formula & space group & theory & result \\
\hline
Mg$_{4}$Sn$_{2}$Zn$_{5}$ & P2/m & ML-r2SCAN & 633 nm reflectance 80.6 % \\
Gd2Cu2I & P63/mmc & ML-r2SCAN & degree of transport spin polarisation 6 % \\